ML estimates for materials that may not exist (not first-principles results):

According to ML-r2SCAN+rVV10, SrIn2S2Se2 (space group P2) has a vibrational free energy (200 K) of -1.4 meV/atom.
At the ML-DFT (r2SCAN) level, hexagonal W6Sn5B2 (space group P-62m, hexagonal) shows a vibrational free energy (200 K) of 14.4 meV/atom.
According to ML-DFT (r2SCAN), LaZn2TaN4 (space group Pmn21) has a vibrational free energy (200 K) of 45.8 meV/atom.
According to ML-r2SCAN+rVV10, orthorhombic YCuMnTe3 (space group Cmcm, orthorhombic) has a vibrational free energy (200 K) of -14.1 meV/atom.
According to ML-DFT (r2SCAN), trigonal Rh2Al3 (space group P-3m1, trigonal) has a vibrational free energy (200 K) of 26.9 meV/atom.
According to ML-DFT (r2SCAN), monoclinic Gd3VO7 (space group P2, monoclinic) has a vibrational free energy (200 K) of 48.0 meV/atom.
According to ML-DFT (r2SCAN), cubic Al7Re14Pd3W (space group Fd-3m, cubic) has a vibrational free energy (200 K) of 17.1 meV/atom.
At the ML-DFT (r2SCAN) level, monoclinic CaVF7 (space group P2_1/m, monoclinic) shows a vibrational free energy (200 K) of 45.9 meV/atom.
At the ML-r2SCAN+rVV10 level, tetragonal Rb2BiP3S9 (space group P4_2/n, tetragonal) shows a vibrational free energy (200 K) of 17.7 meV/atom.
According to ML-r2SCAN+rVV10, tetragonal tantalum oxytribromide (TaOBr3) (space group P-42_1m, tetragonal) has a vibrational free energy (200 K) of 4.7 meV/atom.
At the ML-DFT (r2SCAN) level, CdMn4AlW8 (space group F-43m) shows a vibrational free energy (200 K) of 14.0 meV/atom.
According to ML-DFT (r2SCAN), hexagonal Mo2P3 (space group P-6m2, hexagonal) has a vibrational free energy (200 K) of 45.6 meV/atom.
At the ML-DFT (r2SCAN) level, monoclinic C19H15NOS2 (space group P2_1, monoclinic) shows a vibrational free energy (200 K) of 196.9 meV/atom.
At the ML-r2SCAN+U level, cubic Ca4MnSn3O12 (space group Im-3m, cubic) shows a vibrational free energy (200 K) of 51.7 meV/atom.
According to ML-DFT (r2SCAN), tetragonal La3Zr3Te2 (space group P4/m, tetragonal) has a vibrational free energy (200 K) of -13.8 meV/atom.
At the ML-DFT (r2SCAN) level, rhombohedral BaLa2Zr2CuN5 (space group R-3m, rhombohedral) shows a vibrational free energy (200 K) of 31.0 meV/atom.
According to ML-DFT (r2SCAN), orthorhombic Hf3B4 (space group Immm, orthorhombic) has a vibrational free energy (200 K) of 62.9 meV/atom.
According to ML-DFT (r2SCAN), ZrFe2B2 (space group I4/mmm) has a vibrational free energy (200 K) of 58.2 meV/atom.
According to ML-r2SCAN+rVV10, rhombohedral ZnBe3Se4 (space group R3m, rhombohedral) has a vibrational free energy (200 K) of 35.8 meV/atom.
At the ML-r2SCAN+rVV10 level, triclinic Cu2ZnSnTeSe3 (space group P1, triclinic) shows a vibrational free energy (200 K) of -5.2 meV/atom.
At the ML-r2SCAN+rVV10 level, rhombohedral Y3InTe6 (space group R3, rhombohedral) shows a vibrational free energy (200 K) of -19.8 meV/atom.
According to ML-DFT (r2SCAN), rhombohedral K3B6O10Br (space group R3m, rhombohedral) has a vibrational free energy (200 K) of 97.8 meV/atom.
According to ML-r2SCAN+rVV10, tetragonal Cu2CdMnTe4 (space group I-42m, tetragonal) has a vibrational free energy (200 K) of -16.3 meV/atom.
At the ML-DFT (r2SCAN) level, tetragonal BaLa2MnO5 (space group P4/mbm, tetragonal) shows a vibrational free energy (200 K) of 26.7 meV/atom.
At the ML-DFT (r2SCAN) level, orthorhombic distrontium cerate (Sr2CeO4) (space group Pbam, orthorhombic) shows a vibrational free energy (200 K) of 33.3 meV/atom.
At the ML-r2SCAN+rVV10 level, orthorhombic Ca2InGaSe5 (space group Cmc2_1, orthorhombic) shows a vibrational free energy (200 K) of -3.0 meV/atom.
According to ML-DFT (r2SCAN), rhombohedral Zn3Cr8SnS16 (space group R3m, rhombohedral) has a vibrational free energy (200 K) of 29.4 meV/atom.
According to ML-r2SCAN+U, orthorhombic RbNaMnO2 (space group Cccm, orthorhombic) has a vibrational free energy (200 K) of 23.3 meV/atom.
According to ML-DFT (r2SCAN), tetragonal CaGeP2 (space group I-42d, tetragonal) has a vibrational free energy (200 K) of 20.7 meV/atom.
According to ML-DFT (r2SCAN), trigonal EuGa2H2 (space group P-3m1, trigonal) has a vibrational free energy (200 K) of 68.0 meV/atom.
According to ML-DFT (r2SCAN), orthorhombic Sr3Ce2Pr6V4O22 (space group Pnma, orthorhombic) has a vibrational free energy (200 K) of 42.7 meV/atom.
At the ML-r2SCAN+U level, rhombohedral Ca2FeSnO6 (space group R3, rhombohedral) shows a vibrational free energy (200 K) of 50.4 meV/atom.